Rough figures, taken from calculations and perturbed at random.

The migration barrier (in all three dimensions) for vacancy-assisted diffusion of substitutional Mg on Ti sites in rutile titanium dioxide (P4_2/mnm, q = -6) (remark: 1 of the search's elastic bands or relaxations gave no result, which could hide a lower path; The guest and the vacancy have formal charges of one sign, so they may repel, and be kept together only by the definition), according to approximate r²SCAN, is about 2.12 eV.
For the vacancy-Ge pair (VSi–GeSi) in β-silicon nitride (P6_3/m) (remark: Ge_Si–v_Si can rearrange into a lower defect; v_Si can rearrange into a lower defect), approximate HSE gives the binding energy (positive if they attract) (between neutral defects) as 0.23 eV.
Question: For the vacancy-Si pair (VO–SiGe) in rutile germanium dioxide, what is the binding energy (positive if they attract) (Si_Ge(0) + v_O(0) → Si_Ge–v_O(0)) in approximate r²SCAN? Answer: about 0.00 eV.
Going by approximate HSE, the binding energy (positive if they attract) (Fermi level at the host's own trapped hole's level) for the Si-Si pair (SiIn–SiIn) in bixbyite indium oxide (Ia-3) should be about 0.7 eV.
Modelling vacancy-assisted diffusion of substitutional Ca on Al sites in wurtzite aluminum nitride (P6_3mc, q = -4) (remark: The guest and the vacancy have formal charges of one sign, so they may repel, and be kept together only by the definition) with approximate HSE, one finds that the migration barrier (within the (0 0 1) plane) is 2.68 eV.
Going by approximate r²SCAN, the transition level above valence band (-1/-2) for Be on Ga's site next to Zn on Ga's site in beta-Ga2O3 (C2/m) should be about 0.74 eV.
